Provenance: each value below was estimated by a machine-learned model emulating the named method, and none was calculated or measured. Some random noise has been added.

In the case of Pd (001) on corundum-structured Al2O3 (11-20) with an amount of C equivalent to 1/3 ML where the two meet (remark: not checked against measurements), the relaxed adhesion energy (work per area to split the interface, minimized over which surface keeps the impurity) from ML-predicted DFT-r2SCAN is 0.4 J m⁻².
What does ML-predicted r2SCAN+rVV10 give for the relaxed work of separation of Sn (100) bonded to TiSi (210) with 5.5 atoms/nm² of Cl in between (remark: this method has passed no lab check, and failed one on pairs that react)? about 0.7 J m⁻².
For a film of Au (111) on SrF2 (111) with 2.0 atoms of Cl per square nanometre at the interface (remark: this method failed a lab check: a work of adhesion's change between two substrates), ML-predicted r2SCAN+rVV10 gives the work of separation as 0.34 J m⁻².
For reference, the ML-predicted DFT-r2SCAN interfacial work of separation for the Os (0001)/rutile-structured GeO2 (110) interface with Al at a coverage of 0.42 ML (remark: not checked against measurements) is 1.3 J m⁻².
For the impurity-modified work of separation of WO3 (001) covered first with B at 7.4 atoms per nm² and then with CuAu (101) (remark: not checked against measurements), ML-predicted DFT-r2SCAN yields 1.05 J m⁻².
If you need the relaxed interfacial work of separation for the In (101)-on-MoSi-terminated Mo3Si (001) interface carrying 11.8 Cr atoms per square nanometre (remark: not checked against measurements), ML-predicted DFT-r2SCAN gives 2.95 J m⁻².
Question: For MoO3 (100) covered first with 10.4 atoms of Cl per square nanometre and then with Cu (111) (remark: not checked against measurements), what is the work of separation after relaxation in ML-predicted DFT-r2SCAN? Answer: about 0.1 J m⁻².
Note on the interface between V (110) and TeO2 (101) containing Mn at a coverage of 3/4 ML (remark: not checked against measurements): relaxed interfacial work of separation with ML-predicted DFT-r2SCAN is 3.4 J m⁻².
Q: What is the ML-predicted DFT-r2SCAN relaxed film-substrate work of separation for PdSi (111) coated with Au (111), with H at an areal density of 9.8 nm^-2 at the boundary (remark: not checked against measurements)? A: 1.1 J m⁻².
The table lists the ML-predicted r2SCAN+rVV10 relaxed work of separation (impurity left on the energetically preferred surface) for S-terminated Ti2SC (0001) covered first with an amount of Al equivalent to 1/4 ML and then with Pd (111) (remark: this method has passed no lab check, and failed one on pairs that react) as 1.8 J m⁻².
The ML-predicted DFT-r2SCAN data give the relaxed work of separation (impurity left on the energetically preferred surface) for the Ag (111)/α-cristobalite-structured SiO2 (111) interface after the addition of an amount of Cl equivalent to 3/4 ML (remark: not checked against measurements) as about 0.0 J m⁻².
Within the ML-predicted r2SCAN+rVV10 approximation, the impurity-modified work of separation for the Au (001)/rutile-structured GeO2 (100) interface after the addition of a sheet density of 6.6e14 F atoms per cm² (remark: this method failed a lab check: a work of adhesion's change between two substrates) takes the value 1.8 J m⁻².
For the Au (001)/IrO2 (100) boundary decorated with F at 0.50 monolayer coverage (remark: not checked against measurements), ML-predicted DFT-r2SCAN gives the work of separation (relaxed separated slabs minus the joined interface, per unit area, with the impurity on its preferred side) as 1.0 J m⁻².
For the interface between Ni (111) and AlN (10-10) containing 11.3 atoms/nm² of P (remark: not checked against measurements), the ML-predicted DFT-r2SCAN work of separation (relaxed, with the impurity staying on whichever surface gives the lower energy) is 0.8 J m⁻².
The predicted interfacial work of separation (both surfaces relaxed, impurity retained by the one that binds it more strongly) for Cu (001) in contact with α-cristobalite-structured SiO2 (101) across an interface containing P at a dose of 6.1e14 cm^-2 (remark: not checked against measurements), using ML-predicted DFT-r2SCAN, is about 0.2 J m⁻².
